ML-HSE gives amorphous 59.7SiO2–29.8MgO–10.5Y2O3 (mol%) (remark: a learned potential made the glass) an estimated gap with tail states of 5.6 eV.
ML-HSE06 + SOC predicts that AlAs0.1875Sb0.8125/In0.25Al0.75As0.375Sb0.625 on GaSb(001) (remark: this method failed a lab check) has a hole barrier from the first layer into the second of 0.0 eV.
ML-r2SCAN+D3 gives amorphous Si21Ge12S67 (remark: a learned potential made the glass) a formation energy of -0.5 eV/atom.
ML-r2SCAN+rVV10 gives K2NaAs (potassium sodium arsenide) [P6_3/mmc, #194] a mean electron mass of 0.16 m_e.
ML-r2SCAN, quasi-harmonic to first order gives Sc6Ni16Tc7 [Fm-3m] a mean linear thermal expansion at 300 K by r2SCAN of 9 10⁻⁶/K.
ML-r²SCAN predicts that Y3CuAl3Si2 (yttrium copper aluminum silicide) [P-62m, #189] has a plasma frequency of 3.4 eV.
ML-r²SCAN predicts that Nb2S3 (niobium sulfide) [P2_1/m, #11] has a shear modulus of 51 GPa.
ML-r²SCAN predicts that largely disordered Au3Ir on an amorphous HfO2 substrate (remark: a learned potential made the glass; this method failed a lab check) has an effective work function of 5.1 eV.
ML-PBE0 gives Sr2SnO4 [Pbam] an electronic permittivity of 3.5.
ML-GGA-PBEsol gives the Nb-Co-Ga compound Nb2Co3Ga [P6_3/mmc, #194] a shear modulus of 93 GPa.
ML-r2SCAN+rVV10 predicts that a Zn(0001) (P6_3/mmc)/TiW(111) (Fd-3m) [bcc (111)] junction (remark: this method failed a lab check) has a work of separation of 3.6 J/m².
ML-r²SCAN predicts that Mg2Cu3Ni5As8 [R3m] has an energy of formation of -0.2 eV/atom.